Rough figures, taken from calculations and perturbed at random

monoclinic HfO2 (space group No. 14), H interstitial adjacent to substitutional N on the O site by approximate HSE06 (remark: the host may rearrange around N_O–H_i(+6); N_O–H_i(+6) may not be converged; the host may rearrange around N_O–H_i(+5); N_O–H_i(+5) may not be converged) -> transition level below conduction band (+6/+5) 4.86 eV
zinc-blende GaAs (space group F-43m), Si on Ga's site next to a vacancy of As by approximate HSE06 (remark: Si_Ga–v_As can rearrange into a lower defect) -> transition level below conduction band (+2/0) 1.05 eV
monoclinic ZrO2 (space group P21/c), La on Zr's site next to Si on Zr's site by approximate HSE06 (remark: the host may rearrange around La_Zr–Si_Zr(+1); the host may rearrange around La_Zr–Si_Zr(+2)) -> transition level below conduction band (+2/+1) 5.11 eV
B1 MgO, Mg vacancy defect adjacent to substitutional Li on the Mg site by approximate HSE06 -> transition level below conduction band (-2/-3) 5.17 eV
wurtzite GaN (space group P63mc), C on N's site next to C on N's site by approximate HSE06 (remark: C_N–C_N(+4) may not be converged; the host may rearrange around C_N–C_N(+4)) -> transition level below conduction band (+4/+2) 3.34 eV
alpha-Al2O3 (space group No. 167), substitutional F on the O site adjacent to substitutional C on the O site by approximate HSE06 (remark: C_O–F_O(+4) may not be converged) -> transition level below conduction band (+4/+3) 6.09 eV
diamond cubic Si, H interstitial adjacent to substitutional Ag by approximate HSE06 (remark: at or just beyond a band edge in HSE06) -> transition level below conduction band (-1/-2) 0.28 eV
cubic Sc2O3 (space group No. 206), Sc vacancy defect adjacent to substitutional Mg on the Sc site by approximate HSE06 (remark: Mg_Sc–v_Sc(-4) may not be converged) -> transition level below conduction band (-1/-4) 3.41 eV